Estimates, from a fitted model

For each compound: ML-estimated enthalpy of formation from the elements [eV/atom]; ML-estimated Young's modulus [GPa]; ML-estimated bulk modulus [gigapascals]
Na2P2O4: -2.2, 49, 35.8
CaTe$_6$O$_{13}$: -1.4, 61, 44.2
Cl$_6$ErK$_2$Na: -2.4, 27, 20.3
GdNa$_3$S$_3$O$_{12}$: -2.2, 62, 51
CsCu$_2$S$_2$: -0.71, 44, 39.6
CrAl$_6$: -0.12, 160, 101
Pd$_2$Yb [Cmcm, #63]: -0.8, 110, 129
Nb4Ge11: -0.30, 250, 138
Dy(BSe2)3: -0.68, 48, 36.5
Mg(GaH4)2: 0.00, 19, 11.8
Nb$_4$O$_9$: -2.8, 190, 187
NbCo2Ge: -0.39, 200, 204
SiAu$_3$: -0.03, 72, 135
Eu$_{0.92}$Nd$_{0.08}$CoO$_{2.982}$: -2.5, 220, 182
Mn$_{23}$Nd$_6$: -0.09, 100, 75
Co4As3: -0.26, 180, 140